Q: What does ML-r²SCAN with HSE06's shift give for Si0.72B0.16Al0.08Zr0.04O1.88 glass (remark: a learned potential made the glass; this method failed a lab check)?
A: The predicted Tauc gap is 6.35 eV.

Q: What does ML-r²SCAN with HSE06's shift give for Al0.65Ge0.2K0.15O1.45 glass (remark: a learned potential made the glass; this method failed a lab check)?
A: The predicted Tauc gap is 4.80 eV.

Task: estimate the ML-r²SCAN with HSE06's shift result for Ba0.81Ti0.14Si0.05O1.19 glass (remark: a learned potential made the glass; this method failed a lab check).
Answer: predicted Tauc gap 4.03 eV

Task: estimate the ML-r²SCAN with HSE06's shift result for amorphous As21P17Se62 (remark: a learned potential made the glass; this method failed a lab check).
Answer: predicted Tauc gap 1.62 eV

Q: What does ML-r²SCAN with HSE06's shift give for Zn0.44Ge0.28W0.28O1.84 glass (remark: a learned potential made the glass; this method failed a lab check)?
A: The predicted Tauc gap is 4.24 eV.

Q: What does ML-r²SCAN with HSE06's shift give for Ge17In8Se20Te55 glass (remark: a learned potential made the glass; this method failed a lab check)?
A: The predicted Tauc gap is 0.76 eV.

Task: estimate the ML-r²SCAN with HSE06's shift result for Zn0.53Y0.41Ti0.06O1.265 glass (remark: a learned potential made the glass; this method failed a lab check).
Answer: predicted Tauc gap 3.73 eV

Task: estimate the ML-r²SCAN with HSE06's shift result for Ca16S49Sb35 glass (remark: a learned potential made the glass; this method failed a lab check).
Answer: predicted Tauc gap 1.55 eV

Task: estimate the ML-r²SCAN with HSE06's shift result for Si0.46K0.31P0.23O1.65 glass (remark: a learned potential made the glass; this method failed a lab check).
Answer: predicted Tauc gap 6.66 eV

Q: What does ML-r²SCAN with HSE06's shift give for amorphous La50Zr50 oxynitride with 39% N (remark: a learned potential made the glass; this method failed a lab check)?
A: The predicted Tauc gap is 3.15 eV.

Q: What does ML-r²SCAN with HSE06's shift give for amorphous Al69Sr23B8 oxide (remark: a learned potential made the glass; this method failed a lab check)?
A: The predicted Tauc gap is 5.50 eV.

Task: estimate the ML-r²SCAN with HSE06's shift result for amorphous Zr79La21 oxide (remark: a learned potential made the glass; this method failed a lab check).
Answer: predicted Tauc gap 5.17 eV

Q: What does ML-r²SCAN with HSE06's shift give for Al17Se9Te74 glass (remark: a learned potential made the glass; this method failed a lab check)?
A: The predicted Tauc gap is 0.69 eV.

Q: What does ML-r²SCAN with HSE06's shift give for W0.54Ti0.46O2.54 glass (remark: a learned potential made the glass; this method failed a lab check)?
A: The predicted Tauc gap is 4.03 eV.

Q: What does ML-r²SCAN with HSE06's shift give for amorphous La49Ti34Zr17 oxide (remark: a learned potential made the glass; this method failed a lab check)?
A: The predicted Tauc gap is 4.63 eV.

Q: What does ML-r²SCAN with HSE06's shift give for amorphous Sb47S23Zr30 (remark: a learned potential made the glass; this method failed a lab check)?
A: The predicted Tauc gap is 1.28 eV.

Q: What does ML-r²SCAN with HSE06's shift give for P0.38Zn0.31Ba0.31O1.57 glass (remark: a learned potential made the glass; this method failed a lab check)?
A: The predicted Tauc gap is 4.97 eV.

Task: estimate the ML-r²SCAN with HSE06's shift result for Bi0.75Ti0.13Al0.12O1.565 glass (remark: a learned potential made the glass; this method failed a lab check).
Answer: predicted Tauc gap 3.29 eV

Task: estimate the ML-r²SCAN with HSE06's shift result for Ag13Al8Se68Te11 glass (remark: a learned potential made the glass; this method failed a lab check).
Answer: predicted Tauc gap 0.81 eV

Task: estimate the ML-r²SCAN with HSE06's shift result for Hf0.76Al0.13La0.11OxNy glass (N/(N+O) = 0.39) (remark: a learned potential made the glass; this method failed a lab check).
Answer: predicted Tauc gap 3.54 eV

Q: What does ML-r²SCAN with HSE06's shift give for Si0.54Mg0.26Ti0.12Al0.08OxNy glass (N/(N+O) = 0.38) (remark: a learned potential made the glass; this method failed a lab check)?
A: The predicted Tauc gap is 3.74 eV.

Q: What does ML-r²SCAN with HSE06's shift give for Te0.57Sr0.16Al0.14Ti0.13O1.77 glass (remark: a learned potential made the glass; this method failed a lab check)?
A: The predicted Tauc gap is 3.75 eV.

Q: What does ML-r²SCAN with HSE06's shift give for Si0.36Sc0.3Y0.25B0.09O1.68 glass (remark: a learned potential made the glass; this method failed a lab check)?
A: The predicted Tauc gap is 6.01 eV.

Q: What does ML-r²SCAN with HSE06's shift give for Hf0.44Si0.4Ti0.16O2 glass (remark: a learned potential made the glass; this method failed a lab check)?
A: The predicted Tauc gap is 4.44 eV.